All results below come from a machine-learned surrogate that estimates what the named method would give; none is a calculation or measurement. Some random noise has been added.

For the Ta_i defect and a single B atom replacing Ge on neighbouring sites in SiGe (F-43m), ML-HSE06 gives the neutral-state binding energy as 1.66 eV.
Next is the Na interstitial trapped by a vacancy whose nearest neighbours include one S in germanium (remark: all defects neutral), where ML-HSE06 puts the incremental interstitial binding energy at 1.8 eV.
The defect binding energy (pair and separate parts all uncharged, positive means bound) that ML-HSE06 assigns to one Pt atom in an interstitial position with substitutional Fe as its nearest neighbour in germanium is 1.48 eV.
Based on ML-HSE06, the neutral binding energy (referenced to the two isolated neutral defects, positive if pairing is favoured) for SiGe (F-43m) containing Nb at a site normally held by Si and an extra W atom between lattice sites as nearest neighbours is estimated at about 1.46 eV.
For a system consisting of the dopant-decorated vacancy PBV in Si (Fd-3m) (remark: all defects neutral), the ML-HSE06 total vacancy-dopant binding energy is 2.4 eV.
The ML-HSE06 prediction for the total association energy (energy released when the vacancy and all dopants come together, all species neutral) of a dopant-vacancy complex of composition Al2SV in Ge is 3.4 eV.
Going by ML-HSE06, the pair binding energy for one W atom in place of a host Si atom directly beside Zr at a site normally held by Si in Si (Fd-3m) (remark: all defects neutral) should be about 2.38 eV.
The predicted complex binding energy (sum of the two neutral formation energies minus that of the neutral pair) for the In_Ge substitutional defect adjacent to a single Nb atom replacing Si in SiGe (F-43m), using ML-HSE06, is 0.8 eV.
The ML-HSE06 data give the binding energy (energy released when two neutral defects form a neutral pair) for SiGe, ordered as zinc blende (the real alloy is random) containing a single Ga atom replacing Si and the Li_Ge substitutional defect as nearest neighbours as about 0.76 eV.
System: the Br_Ge substitutional defect immediately neighbouring an extra Co atom between lattice sites in Ge (Fd-3m); functional: ML-HSE06; defect binding energy (pair and separate parts all uncharged, positive means bound): 1.5 eV.
The ML-HSE06 functional places the neutral-pair binding energy for the nearest-neighbour configuration of a single Mn atom replacing Ge and the H-on-Ge substitution in germanium at 1.07 eV.
Result for SiGe (F-43m) with Cu on the Si sublattice sitting right next to Na at a site normally held by Si, ML-HSE06 level, pair binding energy (energy of the isolated neutral defects minus that of the neutral pair): 1.0 eV.
Result for a pair of adjacent defects in SiGe, ordered as zinc blende (the real alloy is random) comprising the Re_Si substitutional defect and Zn occupying one Si site, ML-HSE06 level, neutral complex binding energy: about 0.80 eV.
The ML-HSE06 prediction for the pair binding energy (neutral charge states, negative if unbound) of one Ru atom in an interstitial position with S substituting for Ge as its nearest neighbour in SiGe, ordered as zinc blende (the real alloy is random) is 1.5 eV.
Evaluating the defect-pair binding energy (all species neutral, positive for attraction) for Ge (Fd-3m) with an interstitial Na atom sitting right next to substitutional Te on the Ge site with ML-HSE06 gives about 0.5 eV.
